Estimates, from a fitted model

Each compound, then its ML-estimated Debye temperature θ_D [kelvins]
BaLi₂S₁₂O₁₂ (P2/c): 250
Ba5Al4Bi5 (P4nc): 170
VTaZr: 210
YMg4Sb12: 230
Nb0.89Ta0.11: 260
ZrPS: 440
NbFNi₂: 350
Ga2SiO5: 600
InGaRh: 300
Ge₀.₉₄C₀.₀₆: 370
AlPb: 170
LaMg2Cu9: 310
Y₂InReO₆: 410
Yb2Pd: 150
BaPd₂Al₉ (P6/mmm): 390
La₆CdSb₁₅: 210